Neither calculated nor measured, every value below is a machine-learned model's estimate of what the named method would find. Some random noise has been added.

Note that the ML-predicted r2SCAN+rVV10 work of adhesion (energy per area to part the interface into relaxed surfaces, leaving the impurity where the energy is lower) for the Pt(111)/Ti-ended 211 MAX-type Ti2AlC(0001) junction incorporating B at a coverage of 0.56 ML (remark: this method has passed no lab check, and failed one on pairs that react) is 5.4 J/m2.
ML-predicted r2SCAN+rVV10 work of separation after relaxation for Ir(111)/spinel-type ZnGa2O4(001) with H at an areal density of 8.0 nm^-2 between film and substrate (remark: this method failed a lab check: a work of adhesion's change between two substrates): 0.76 J/m2.
The work of adhesion (energy per area to part the interface into relaxed surfaces, leaving the impurity where the energy is lower) that ML-predicted r2SCAN assigns to the Ru(0001)-on-MgGa2O4(001) (spinel structure) interface carrying 3.6e14 F atoms per square centimetre (remark: not checked against measurements) is 0.6 J/m2.
Within the ML-predicted r2SCAN+rVV10 approximation, the relaxed work of separation (cost per unit area of detaching the film, with the impurity on the more favourable face) for the interface between W(110) and TaN-ended TaN(10-11) (tungsten carbide structure) containing 1.1e15 O atoms per square centimetre (remark: this method has passed no lab check, and failed one on pairs that react) takes the value 2.1 J/m².
Within ML-predicted r2SCAN+rVV10, the relaxed work of separation for Ag(111) bonded to Fe2P-type Pd2Si(10-11) with 2.3e14 Zr atoms per square centimetre in between (remark: this method has passed no lab check, and failed one on pairs that react) comes to 2.3 J/m2.
ML-predicted r2SCAN+rVV10 | the interface between CuAu(101) and NaF(001) (rock salt structure) containing Cl at an areal density of 6.4 nm^-2 (remark: this method failed a lab check: a work of adhesion's change between two substrates) | work of separation | 0.3 J/m²
ML-predicted r2SCAN puts the relaxed work of adhesion for the NiAl(110)-on-HfO2(111) (baddeleyite structure) interface carrying B at 6.2 atoms per nm² (remark: not checked against measurements) at about 1.40 J/m².
The ML-predicted r2SCAN+rVV10 value of the impurity-modified work of separation for Ru(0001) on fluorite-type SrF2(111) with Ti at a coverage of 0.44 ML between them (remark: this method failed a lab check: a work of adhesion's change between two substrates) is 1.46 J/m².
